Task: estimate the ML-HSE06 + spin-orbit coupling result for Zn0.125Cd0.875S0.25Se0.75/GaAs0.1875Sb0.8125 on In0.1875Al0.8125As(001) (remark: this method failed a lab check).
Answer: hole barrier from the first layer into the second -1.62 eV

Q: What does ML-r²SCAN give for hexagonal MnAlB₄ (space group P6/mmm)?
A: The formation energy is -0.17 eV/atom.

Q: What does ML-r2SCAN with HSE06 band edges give for an interstitial H atom in orthorhombic ordered Ba₀.₅Ca₀.₅O (space group Pnma) (Δμ at the growth limit of lowest defect ΔHf) (remark: further charges may be stable)?
A: The formation energy with Fermi level in mid gap is 0.69 eV.

Q: What does ML-r²SCAN give for the (001) surface of PuRuC2 (space group Pnma)?
A: The work function is 3.87 eV.